# Values estimated by a neural network for materials that may not exist (not simulated directly)

[ML-HSE06 + SOC] Zn₀.₁₂₅Cd₀.₆₂₅Mg₀.₂₅Te–InAs heterointerface, pseudomorphic on InP₀.₅₆₂₅Sb₀.₄₃₇₅(001) (remark: this method failed a lab check): valence band step from the second layer to the first layer = -0.15 eV
[ML-HSE06 + SOC] Si0.59375Ge0.40625/Si0.25Ge0.75 on Si0.75Ge0.25(001) (remark: this method failed a lab check): valence band step from the second layer to the first layer = -0.37 eV
[ML-HSE06 + SOC] Al₀.₃₇₅Ga₀.₆₂₅As₀.₈₁₂₅P₀.₁₈₇₅–AlP heterointerface, pseudomorphic on GaAs(110) (remark: this method failed a lab check): valence band step from the second layer to the first layer = 0.66 eV
[ML-HSE06 + SOC] Hg0.3125Mg0.6875Se/ZnSe0.5Te0.5 on InP(110) (remark: this method failed a lab check): valence band step from the second layer to the first layer = -0.70 eV
[ML-HSE06 + SOC] CdS0.9375Te0.0625/InAs on InP(001) (remark: this method failed a lab check): valence band step from the second layer to the first layer = -1.18 eV
[ML-HSE06 + SOC] In₀.₆₈₇₅Al₀.₃₁₂₅As₀.₆₂₅P₀.₃₇₅–HgMgSe (Hg content 18.75%) heterointerface, pseudomorphic on GaSb(001) (remark: this method failed a lab check): valence band step from the second layer to the first layer = 1.04 eV
[ML-HSE06 + SOC] Ge/In0.3125Al0.6875As on InP(001) (remark: this method failed a lab check): valence band step from the second layer to the first layer = 0.99 eV
[ML-HSE06 + SOC] Hg0.1875Zn0.8125Se/In0.5625Ga0.4375As0.3125P0.6875 on InP(001) (remark: this method failed a lab check): valence band step from the second layer to the first layer = -0.37 eV
[ML-HSE06 + SOC] ZnMgS (Zn content 93.75%)–GaPSb (Sb content 6.25%) heterointerface, pseudomorphic on GaAs(001) (remark: this method failed a lab check): valence band step from the second layer to the first layer = -1.24 eV
[ML-HSE06 + SOC] CdTe/Hg0.375Mg0.625S0.4375Te0.5625 on CdTe(001) (remark: this method failed a lab check): valence band step from the second layer to the first layer = 0.26 eV
[ML-HSE06 + SOC] In₀.₃₁₂₅Al₀.₆₈₇₅As₀.₃₁₂₅P₀.₆₈₇₅–InAlP (In content 37.5%) heterointerface, pseudomorphic on AlAs(001) (remark: this method failed a lab check): valence band step from the second layer to the first layer = 0.14 eV
[ML-HSE06 + SOC] SiGe (Ge content 12.5%)–AlAs heterointerface, pseudomorphic on Si₀.₀₉₃₇₅Ge₀.₉₀₆₂₅(001) (remark: this method failed a lab check): valence band step from the second layer to the first layer = 0.53 eV